P4/mmm K2PdCl4 (100)/F-43m AgI (110) heterojunction by ML-r2SCAN+rVV10 with HSE06 band edges → valence offset (film less substrate) -0.5 eV
WRh3 on Ge(001) by ML-r2SCAN with HSE06 band edges (remark: this method failed a lab check) → electron barrier 0.6 eV